Surrogate-model predictions

Compound & Functional & Remark & Result \\
\hline
PbO(100) (Pbcm) on top of Cs$_2$O(0001) (R$\bar{3}$m) & ML-predicted r²SCAN+rVV10 & - & work of separation per unit area 0.3 J m-2 \\
YCu$_5$(10$\bar{1}$0) (P6/mmm) on top of ScN(100) (Fm$\bar{3}$m) & ML-predicted r²SCAN+rVV10 & this method failed a lab check: work of separation & work of separation per unit area 1.79 J m-2 \\
HfSi$_2$(010) (Cmcm) on top of Bi$_2$Te$_3$(0001) (R$\bar{3}$m) & ML-predicted r²SCAN+rVV10 & this method failed a lab check: work of separation & work of separation per unit area 1.32 J m-2 \\
HoTl(100) (Pm$\bar{3}$m) on top of SrCaSi(100) (Pnma) & ML-predicted r²SCAN+rVV10 & this method failed a lab check: work of separation & work of separation per unit area 1.53 J m-2 \\
NdOCl(001) (P4/nmm) on top of InGaP$_2$(001) (P$\bar{4}$m2) [zincblende (100)] & ML-predicted r²SCAN+rVV10 & - & work of separation per unit area 0.46 J m-2 \\
LuN(100) (Fm$\bar{3}$m) on top of BaMg$_2$Sb$_2$(0001) (P$\bar{3}$m1) & ML-predicted r²SCAN+rVV10 & - & work of separation per unit area 0.97 J m-2 \\
Cr(100) (Im$\bar{3}$m) on top of SrS(100) (Fm$\bar{3}$m) & ML-predicted r²SCAN+rVV10 & this method failed a lab check: work of separation & work of separation per unit area 0.81 J m-2 \\
Ru(0001) (P6$_3$/mmc) on top of Nb$_2$B$_3$(010) (Cmcm) & ML-predicted r²SCAN+rVV10 & - & work of separation per unit area 4.92 J m-2 \\
Ni$_2$Ge(001) (Pnma) on top of Hf(10$\bar{1}$0) (P6$_3$/mmc) & ML-predicted r²SCAN+rVV10 & - & work of separation per unit area 4.64 J m-2 \\
ZnSnF$_6$(01$\bar{1}$2) (R$\bar{3}$) on top of Ca$_2$SiO$_4$(010) (Pnma) & ML-predicted r²SCAN+rVV10 & - & work of separation per unit area 1.31 J m-2 \\
CaZn$_2$As$_2$(10$\bar{1}$1) (P$\bar{3}$m1) on top of Ca$_2$Al$_2$O$_5$(110) (Ima2) & ML-predicted r²SCAN+rVV10 & - & work of separation per unit area 1.08 J m-2 \\
TiH$_2$(101) (I4/mmm) on top of V$_3$B$_2$(110) (P4/mbm) & ML-predicted r²SCAN+rVV10 & - & work of separation per unit area 3.69 J m-2 \\
TaSi$_2$(10$\bar{1}$0) (P6$_4$22) on top of Ti$_3$SiC$_2$(0001) (P6$_3$/mmc) & ML-predicted r²SCAN+rVV10 & - & work of separation per unit area 4.15 J m-2 \\
Ti(10$\bar{1}$1) (P6$_3$/mmc) on top of ThSe(100) (Fm$\bar{3}$m) & ML-predicted r²SCAN+rVV10 & - & work of separation per unit area 2.17 J m-2 \\
Pd(111) (Fm$\bar{3}$m) on top of LiBr(100) (Fm$\bar{3}$m) & ML-predicted r²SCAN+rVV10 & this method failed a lab check: work of separation & work of separation per unit area 0.67 J m-2 \\
Au(111) on MoC(10−11) (tungsten carbide structure) & ML-predicted r²SCAN+rVV10 & this method has passed no lab check, and failed one on pairs that react & interface separation energy 2.71 J m-2 \\